Neural-network predictions (not calculations):

compound; symmetry; functional; shear modulus [GPa]
rhombohedral intermetallic Ba2Pd3Cu; No. 166; ML-r2SCAN; 22.8
cubic Be2CeOsO6 (beryllium cerium osmium oxide); No. 225; ML-r²SCAN+U; 91
orthorhombic Sr6CdSn3N2 (strontium cadmium tin nitride); No. 65; ML-r2SCAN; 30.1
rhombohedral Hf31C16N16; No. 160; ML-r2SCAN; 194
hexagonal intermetallic ScAu7; No. 187; ML-r2SCAN; 25.6
rhombohedral ordered YTe0.5S0.5; No. 166; ML-r²SCAN+rVV10; 44.5
rhombohedral Mg4TiTa3F8 (magnesium titanium tantalum fluoride); No. 166; ML-r2SCAN; 44.9
Mn4TeMo3As6; P-3; ML-r2SCAN; 47.9